Learned estimates of DFT results for known or invented materials.

At the ML-r²SCAN level, TiTaTc2 in Fm-3m shows a bulk modulus K of 248 GPa.
According to an ML model of a dielectric-dependent hybrid + SOC, the junction between NaTa<sub>0.25</sub>Sb<sub>0.75</sub>O<sub>3</sub> and La<sub>0.5</sub>Y<sub>0.5</sub>Al<sub>0.25</sub>Sc<sub>0.75</sub>O<sub>3</sub> grown on Ba<sub>0.5</sub>Ca<sub>0.5</sub>HfO<sub>3</sub>(001) (remark: this method failed a lab check) has a ΔE<sub>v</sub> (NaTa<sub>0.25</sub>Sb<sub>0.75</sub>O<sub>3</sub> relative to La<sub>0.5</sub>Y<sub>0.5</sub>Al<sub>0.25</sub>Sc<sub>0.75</sub>O<sub>3</sub>) of -0.4 eV.